Estimates for ideal, clean interfaces

{"formula": "Hf₂S(101̄0) on Ir(100)", "xc": "estimated r2SCAN+rVV10", "W_sep [J/m2]": 4.5}
{"formula": "Sn(110) on LuMg(110)", "xc": "estimated r2SCAN+rVV10", "W_sep [J/m2]": 2.2}
{"formula": "Nb₂Se₃(101̄) on Sr₃GeO(100)", "xc": "estimated r2SCAN+rVV10", "remark": "this method failed a lab check: work of separation", "W_sep [J/m2]": 1.1}
{"formula": "Sr₂Nb₅O₉(001) on BaS(100)", "xc": "estimated r2SCAN+rVV10", "remark": "this method failed a lab check: work of separation", "W_sep [J/m2]": 0.7}
{"formula": "In(101) on Ni₂B(101)", "xc": "estimated r2SCAN+rVV10", "W_sep [J/m2]": 2.7}
{"formula": "VNi₃(112) on TiAl(101)", "xc": "estimated r2SCAN+rVV10", "W_sep [J/m2]": 4.6}
{"formula": "TaO₂(100) on V₂C(010)", "xc": "estimated r2SCAN+rVV10", "W_sep [J/m2]": 3.4}
{"formula": "Fd-3m Pd13Te3(100) on Pm-3m RuAl(100)", "xc": "estimated r2SCAN+rVV10", "W_sep [J/m2]": 3.9}